A fitted model's guesses for known or invented materials (not simulated directly):

ML-r²SCAN+rVV10 with HSE06 band edges run on CsHBr2 (I4/mcm), H on Br's site, in the growth that favours it most (remark: further charges may be stable) finished: ΔE_f(q = -1) with the Fermi energy at the VBM = 6.07 eV
ML-r²SCAN+rVV10 shifted to the HSE06 gap run on SrPb2S3 (Immm) finished: Δn(589 nm) = 0.44
ML-DFT (r2SCAN) run on Mg7In3Si2Ir2 (P4/mmm) finished: optical reflectivity R at 550 nm = 63.2 %
ML-r²SCAN shifted to the HSE06 gap run on Li6SiO4At2 (F-43m) finished: n at 589 nm = 1.89
ML-r²SCAN+rVV10 run on SrCa2In6Sn3Bi6 (Amm2) finished: average interband ε₂ between 800 and 2500 nm = 59.9
ML-DFT (r2SCAN) run on In4SnMo4C4Se (C2/m) finished: optical reflectivity R at 550 nm = 50.4 %
ML-DFT (r2SCAN) run on Fe7B3 (P63mc) finished: maximum plasma energy ħω_p = 3.29 eV
ML-DFT (r2SCAN) run on ZrPt3Al2 (Cmmm) finished: −ε′/ε″ (633 nm) = 0.13
ML-r²SCAN+U run on CaCu3Ga2Sb2O12 (Pn-3) finished: maximum local moment m_max = 0.71 μB
ML-DFT (r2SCAN) run on Pb8ScIn15O40 (Cm) finished: Young modulus = 140 GPa
ML-DFT (r2SCAN) run on InMg2Rh3 (P-3m1) finished: stiffness matrix element C33 = 263 GPa
ML-r²SCAN+rVV10 run on Y3Sc5Zn5In2S15 (Cmcm) finished: crystallographic density D_x = 3.97 g/cm^3
ML-r²SCAN+U run on Cs2U3WO12(10-1) surface (C2/m), from the bulk band edges finished: EA = 3.62 eV
ML-DFT (r2SCAN) run on Na7CaCl9 (C222) finished: Fröhlich α (electrons) = 3.37
ML-DFT (r2SCAN) run on Ni3P2 (P-4m2) finished: T_MFA = 54 K
ML-r²SCAN shifted to the HSE06 gap run on Ba7CdAg14S15 (P-3m1) finished: predicted absorption onset energy minus bandgap = 0.124 eV
ML-DFT (r2SCAN) run on Y2MgSnN (P4/mmm) finished: Im ε_inter at ħω = 3 eV = 14.2
ML-DFT (r2SCAN) run on CaCo2P2 (I4/mmm) finished: Im ε_inter at ħω = 3 eV = 9.3
ML-DFT (r2SCAN) run on Mg12V2Pd16Pt3Au3 (P1) finished: fraction of daylight transmitted by a 10-nm-thick film = 24.4 %
ML-r²SCAN+rVV10 run on full-Heusler Co2FeGa(110)/cubic Rb2Se(110) finished: dipole potential step across the interface = 3.08 eV
ML-DFT (r2SCAN) run on Y5Hf4Ru4 (I4/m) finished: crystallographic density D_x = 8.83 g/cm^3
ML-r²SCAN and r²SCAN+rVV10 run on Ca3GeO4 (Pmn21) finished: refractive index = 1.99
ML-DFT (r2SCAN) run on Nd2Sm3Mn10Si10 (I4/mmm) finished: cohesive energy of the solid = 4.58 eV/atom
ML-DFT (r2SCAN) run on Ta3Si (Pm-3n) finished: stiffness matrix element C44 = 67.1 GPa
ML-hybrid DFT (HSE06) run on Er2HgS4 (Fd-3m) (remark: 4f levels left out) finished: predicted direct gap E_g^dir = 1.26 eV
ML-DFT (r2SCAN) run on La2V3Ge (R-3m) finished: maximum plasma energy ħω_p = 2.58 eV
ML-DFT (r2SCAN) run on Co3In4 (R-3m) finished: shear sound velocity = 2.47 km/s
ML-DFT (r2SCAN) run on NaBiZnF6 (P-31c) finished: shear sound velocity = 2.02 km/s
ML-DFT (r2SCAN) run on CaLaZnGe (F-43m) finished: average interband ε₂ between 800 and 2500 nm = 19.7
ML-r²SCAN+rVV10 run on Ca3AuI5 (P-3m1) finished: volume per atom = 38.4 Å³/atom
ML-r²SCAN+rVV10 run on non-crystalline Nb2O5–ZrO2 (50.4 mol% Nb2O5, 49.6 mol% ZrO2) (remark: a learned potential made the glass) finished: average coordination number of the cations = 5.93
ML-DFT (r2SCAN) run on Cu2Au5 (I4/mmm) finished: spin polarisation of the current = 17 %